Sc0.7Zn0.3O1.35/Si3Ge heterojunction by ML-r2SCAN with hybrid band edges (remark: a learned potential made the glass; this method failed a lab check) → electron barrier 1.5 eV
amorphous Hf0.8Er0.2O1.9 on GaN by ML-r2SCAN with hybrid band edges (remark: a learned potential made the glass; this method failed a lab check; 4f levels left out) → electron barrier 1.8 eV